interface of In0.8125Al0.125Ga0.0625As with In0.625Al0.1875Ga0.1875As0.875Sb0.125 on a (001) GaSb substrate | ML-HSE06 + SOC (remark: this method failed a lab check) | conduction band offset (In0.625Al0.1875Ga0.1875As0.875Sb0.125 relative to In0.8125Al0.125Ga0.0625As): 0.11 eV
Ge/Al0.875Ga0.125P0.6875Sb0.3125 on In0.25Al0.75As(001) | ML-HSE06 + SOC (remark: this method failed a lab check) | conduction band offset (Al0.875Ga0.125P0.6875Sb0.3125 relative to Ge): 0.06 eV
interface of In0.4375Ga0.5625As with In0.25Ga0.75As0.875Sb0.125 on a (110) InP substrate | ML-HSE06 + SOC (remark: this method failed a lab check) | conduction band offset (In0.25Ga0.75As0.875Sb0.125 relative to In0.4375Ga0.5625As): 0.04 eV
In0.5625Ga0.4375P/AlAs0.9375P0.0625 on GaAs(001) | ML-HSE06 + SOC (remark: this method failed a lab check) | conduction band offset (AlAs0.9375P0.0625 relative to In0.5625Ga0.4375P): 0.00 eV
interface of In0.125Al0.5Ga0.375As with In0.4375Al0.5625As0.8125P0.1875 on a (001) In0.3125Ga0.6875As substrate | ML-HSE06 + SOC (remark: this method failed a lab check) | conduction band offset (In0.4375Al0.5625As0.8125P0.1875 relative to In0.125Al0.5Ga0.375As): 0.01 eV
interface of In0.375Ga0.625As with MgS0.9375Te0.0625 on a (110) GaAs substrate | ML-HSE06 + SOC (remark: this method failed a lab check) | conduction band offset (MgS0.9375Te0.0625 relative to In0.375Ga0.625As): 0.81 eV
interface of In0.5625Ga0.4375P with Al0.375Ga0.625As on a (001) Al0.625Ga0.375P substrate | ML-HSE06 + SOC (remark: this method failed a lab check) | conduction band offset (Al0.375Ga0.625As relative to In0.5625Ga0.4375P): 0.08 eV
AlSb/In0.0625Al0.4375Ga0.5Sb on Zn0.5Cd0.5Se(001) | ML-HSE06 + SOC (remark: this method failed a lab check) | conduction band offset (In0.0625Al0.4375Ga0.5Sb relative to AlSb): 0.07 eV
interface of In0.25Ga0.75Sb with In0.1875Al0.8125As0.5625Sb0.4375 on a (001) InP substrate | ML-HSE06 + SOC (remark: this method failed a lab check) | conduction band offset (In0.1875Al0.8125As0.5625Sb0.4375 relative to In0.25Ga0.75Sb): 0.21 eV
interface of AlAs0.3125Sb0.6875 with MgSe on a (001) Al0.9375Ga0.0625Sb substrate | ML-HSE06 + SOC (remark: this method failed a lab check) | conduction band offset (MgSe relative to AlAs0.3125Sb0.6875): -0.06 eV
interface of Al0.6875Ga0.3125P with MgS on a (110) ZnSe substrate | ML-HSE06 + SOC (remark: this method failed a lab check) | conduction band offset (MgS relative to Al0.6875Ga0.3125P): 0.39 eV
interface of In0.75Ga0.25As0.4375P0.5625 with ZnS0.25Te0.75 on a (001) In0.5625Al0.4375As0.3125P0.6875 substrate | ML-HSE06 + SOC (remark: this method failed a lab check) | conduction band offset (ZnS0.25Te0.75 relative to In0.75Ga0.25As0.4375P0.5625): 0.84 eV
GaAs/GaAs0.8125Sb0.1875 on MgSe(001) | ML-HSE06 + SOC (remark: this method failed a lab check) | conduction band offset (GaAs0.8125Sb0.1875 relative to GaAs): 0.02 eV
interface of Hg0.5625Zn0.4375S with Al0.9375Ga0.0625As0.5625P0.4375 on a (110) GaAs substrate | ML-HSE06 + SOC (remark: this method failed a lab check) | conduction band offset (Al0.9375Ga0.0625As0.5625P0.4375 relative to Hg0.5625Zn0.4375S): 1.01 eV
In0.1875Ga0.8125As0.5625P0.4375/GaAs on GaP(001) | ML-HSE06 + SOC (remark: this method failed a lab check) | conduction band offset (GaAs relative to In0.1875Ga0.8125As0.5625P0.4375): 0.02 eV
In0.625Al0.375As/AlAs0.6875Sb0.3125 on In0.25Al0.75As(001) | ML-HSE06 + SOC (remark: this method failed a lab check) | conduction band offset (AlAs0.6875Sb0.3125 relative to In0.625Al0.375As): 0.37 eV
interface of InAs0.375P0.625 with AlP0.4375Sb0.5625 on a (001) In0.625Al0.375As substrate | ML-HSE06 + SOC (remark: this method failed a lab check) | conduction band offset (AlP0.4375Sb0.5625 relative to InAs0.375P0.625): 0.58 eV
interface of Hg0.625Mg0.375Se with In0.25Al0.75As0.3125Sb0.6875 on a (001) AlSb substrate | ML-HSE06 + SOC (remark: this method failed a lab check) | conduction band offset (In0.25Al0.75As0.3125Sb0.6875 relative to Hg0.625Mg0.375Se): 1.31 eV
In0.375Al0.25Ga0.375As0.1875Sb0.8125/In0.5625Ga0.4375As0.125P0.25Sb0.625 on InAs0.875P0.125(001) | ML-HSE06 + SOC (remark: this method failed a lab check) | conduction band offset (In0.5625Ga0.4375As0.125P0.25Sb0.625 relative to In0.375Al0.25Ga0.375As0.1875Sb0.8125): -0.34 eV
MgS0.3125Se0.6875/Zn0.75Mg0.25Se on GaAs(001) | ML-HSE06 + SOC (remark: this method failed a lab check) | conduction band offset (Zn0.75Mg0.25Se relative to MgS0.3125Se0.6875): -0.36 eV
interface of GaAs with In0.6875Al0.25Ga0.0625As0.4375P0.5625 on a (110) Ge substrate | ML-HSE06 + SOC (remark: this method failed a lab check) | conduction band offset (In0.6875Al0.25Ga0.0625As0.4375P0.5625 relative to GaAs): 0.01 eV
interface of In0.8125Al0.1875P with Si0.15625Ge0.84375 on a (110) AlAs substrate | ML-HSE06 + SOC (remark: this method failed a lab check) | conduction band offset (Si0.15625Ge0.84375 relative to In0.8125Al0.1875P): -0.18 eV
interface of Si0.875Ge0.125 with Si0.90625Sn0.09375 on a (110) Si0.75Ge0.25 substrate | ML-HSE06 + SOC (remark: this method failed a lab check) | conduction band offset (Si0.90625Sn0.09375 relative to Si0.875Ge0.125): -0.09 eV
interface of InAs0.375P0.625 with Cd0.8125Mg0.1875Se on a (001) InP substrate | ML-HSE06 + SOC (remark: this method failed a lab check) | conduction band offset (Cd0.8125Mg0.1875Se relative to InAs0.375P0.625): 0.04 eV